BeMo₃Se₄ (Pbca, No. 61)
functional: ML-DFT-r2SCAN
hole effective mass: 1.85 m_0

F₆InMn (P-1, No. 2)
functional: ML-r2SCAN+U
hole effective mass: 4.2 m_0

La₄MnS₁₀Sb₂ (Pbcm, No. 57)
functional: ML-DFT-r2SCAN
hole effective mass: 2.41 m_0

Cu₂GeKS₃ (P-1, No. 2)
functional: ML-DFT-r2SCAN
hole effective mass: 1.70 m_0

C₈H₁₀Cl₃PTi (P1, No. 1)
functional: ML-r2SCAN+rVV10
hole effective mass: 7.3 m_0

Cs3CdI5 (Pnma)
functional: ML-r2SCAN+U+rVV10
hole effective mass: 3.4 m_0

C₈N₆NiS₂Zn₈ (P2₁/c, No. 14)
functional: ML-r2SCAN+rVV10
hole effective mass: 1.72 m_0

calcium indium sulfide (CaIn₂S₄) (Cmcm, No. 63)
functional: ML-r2SCAN, averaged at 300 K, over all directions
average hole effective mass: 1.17 m_0